| Formula | Space group | Case | Theory | Remark | Depth of the deepest CTL from the closest band edge [eV] |
|---|---|---|---|---|---|
| ordered Zn0.2Mg0.8Te | No. 160 | Co_i | ML-r2SCAN, against HSE06's band edges | - | 0.81 |
| ordered Sn0.25Ge0.5Si0.25 | No. 122 | B_i | ML-r2SCAN, against HSE06's band edges | - | 0.299 |
| PbSnTe2 | No. 123 | Zn_i | ML-r2SCAN+rVV10, against HSE06's band edges | - | 0.090 |
| Mg16Zn16Te8Se21S3 | No. 5 | Sn_Te | ML-r2SCAN+rVV10, against HSE06's band edges | - | 1.18 |
| B9C2N9 | R3m | interstitial H | ML-r2SCAN, against HSE06's band edges | - | 1.84 |
| Cu2Al2TeS3 | C2 | interstitial H | ML-r2SCAN, against HSE06's band edges | - | 1.08 |
| Hf2Zn2MoC4O17 | P1 | interstitial O | ML-r2SCAN, against HSE06's band edges | - | 1.61 |
| DyVO4 | I41/a | interstitial O | ML-r2SCAN, against HSE06's band edges | 4f levels left out | 1.57 |
| Rb2HgSnS4 | No. 121 | Cl_i | ML-r2SCAN, against HSE06's band edges | - | 1.21 |
| Al2SnTe | No. 122 | Ni_Al | ML-r2SCAN, against HSE06's band edges | - | 0.58 |
| ordered In0.5Al0.5N | No. 33 | C_i | ML-r2SCAN, against HSE06's band edges | - | 1.01 |
| BaCaSi | No. 62 | Li_i | ML-r2SCAN, against HSE06's band edges | - | 0.093 |
| Ag2CdSiTeS3 | No. 8 | Pd_Ag | ML-r2SCAN, against HSE06's band edges | - | 0.50 |
| Al2CS | No. 122 | Cd_Al | ML-r2SCAN, against HSE06's band edges | - | 0.92 |
| SiS2 | No. 160 | H_i | ML-r2SCAN+rVV10, against HSE06's band edges | - | 0.53 |
| Gd2TiO5 | No. 36 | Co_Gd | ML-r2SCAN, against HSE06's band edges | - | 2.02 |